| compound | symmetry | theory | zero-point energy [meV per atom] |
|---|---|---|---|
| orthorhombic AcCr₂InGe₂ | Cmcm | ML-r2SCAN | 25.5 |
| orthorhombic SrGaB₃O₇ | Cmme | ML-r2SCAN | 107 |
| monoclinic Al₂UO₆ | C2/m | ML-r2SCAN | 78 |
| orthorhombic LiTa₂N₃ | Pmmn | ML-r2SCAN | 73.1 |